formula, symmetry, theory, saturation magnetization [T]
orthorhombic Sc4VCr7Zn8N4, Amm2, ML-r2SCAN meta-GGA, 0.014
trigonal TaV2Te5, P-3, ML-r²SCAN+rVV10, 0.072
monoclinic Sr2CuUO6, Cm, ML-r2SCAN meta-GGA, 0.008
tetragonal Mo4Al, I4/m, ML-r2SCAN meta-GGA, 0.027
tetragonal Zr2ScFe3Co2Sb5, P4_2/m, ML-GGA-PBEsol, 0.014
hexagonal Mo3MnIr12, P-6m2, ML-r2SCAN meta-GGA, 0.084
cubic U4Co7Ge6, Im-3m, ML-r2SCAN meta-GGA, 0.215
tetragonal Mo4CrMnFe2Rh8, P4/mmm, ML-r2SCAN meta-GGA, 0.297
orthorhombic Ni14IrGa, Amm2, ML-r2SCAN meta-GGA, 0.665
cubic La4Rh7Ni6, Im-3m, ML-r2SCAN meta-GGA, 0.156
orthorhombic LuIrH3, Cmcm, ML-r2SCAN meta-GGA, 0.018
YCeP, I4/mmm, ML-r2SCAN meta-GGA, 0.233